{"formula": "Ag3Sn on InGaAs2(001)", "xc": "ML-r²SCAN", "interfacial energy [J m-2]": 0.62}
{"formula": "Pt", "sg": "Im-3m", "case": "dilute Mn solute", "xc": "ML-r²SCAN", "E_sol relative to the pure solute element [eV]": -2.17}
{"formula": "Zr2Pd on AlN(10-10)", "xc": "ML-r2SCAN with HSE06 band edges", "remark": "this method failed a lab check", "Ec − EF at the interface [eV]": 2.49}
{"formula": "interface of Si1−xSnx (x = 0.09375) with Si1−xGex (x = 0.15625), coherently strained to (001)-oriented Si0.375Ge0.625", "xc": "ML-HSE06 with spin–orbit coupling", "remark": "this method failed a lab check", "conduction band offset ΔEc (positive if lower in Si0.90625Sn0.09375) [eV]": -0.09}
{"formula": "Bi", "sg": "R-3m, No. 166", "case": "dilute Ag impurity", "xc": "ML-r2SCAN+rVV10", "E_sol relative to the pure solute element [eV]": 1.09}
{"formula": "Au/Ga2AsSb (110) Schottky junction", "xc": "ML-r²SCAN", "interfacial energy [J m-2]": 0.36}
{"formula": "Pb4MgS5", "sg": "I4/m, No. 87", "xc": "ML-r2SCAN+rVV10", "bulk modulus B [GPa]": 62}
{"formula": "interface of ZnxCd1−xS (x = 0.375) with Al0.5Ga0.5As0.75P0.25, coherently strained to (001)-oriented GaAs0.3125P0.6875", "xc": "ML-HSE06 with spin–orbit coupling", "remark": "this method failed a lab check", "valence band offset ΔEv (positive if lower in Al0.5Ga0.5As0.75P0.25) [eV]": -1.18}
{"formula": "Al8InGa3N12", "sg": "Pm, No. 6", "case": "nitrogen on the gallium site (N_Ga)", "xc": "ML-r2SCAN with HSE06 band edges", "remark": "further charges may be stable", "(0/-1) acceptor level above the valence band [eV]": 2.48}
{"formula": "Lu2CoGa8", "sg": "P4/mmm, No. 123", "xc": "ML-r²SCAN", "plasma frequency ωp [eV]": 5.09}
{"formula": "interface of CaxPb1−xZrO3 (x = 0.5) with BaxSr1−xTiO3 (x = 0.5), coherently strained to (001)-oriented PbSnO3", "xc": "an ML model of a dielectric-dependent hybrid with spin–orbit coupling", "remark": "this method failed a lab check", "conduction band offset ΔEc (positive if lower in Ca0.5Pb0.5ZrO3) [eV]": -1.85}
{"formula": "a-As73Te23Se4", "xc": "ML-r2SCAN+D3", "remark": "a learned potential made the glass", "predicted bandgap without tail states [eV]": 1.15}
{"formula": "Ga2SiSe", "sg": "I-42d, No. 122", "case": "(110) facet, from the bulk band edges", "xc": "ML-r2SCAN+rVV10", "E_vac − E_VBM [eV]": 5.23}
{"formula": "ScPd3 on ZnS(001)", "xc": "ML-r2SCAN with HSE06 band edges", "remark": "this method failed a lab check", "Ec − EF at the interface [eV]": 0.92}
{"formula": "interface of KNbO3 with PbZrxGe1−xO3 (x = 0.25), coherently strained to (001)-oriented K0.5Na0.5TaO3", "xc": "an ML model of a dielectric-dependent hybrid with spin–orbit coupling", "remark": "this method failed a lab check", "conduction band offset ΔEc (positive if lower in KNbO3) [eV]": 0.94}
{"formula": "Cr3SnTe2", "sg": "C2/c, No. 15", "xc": "ML-r²SCAN", "ΔHf [eV/atom]": -0.17}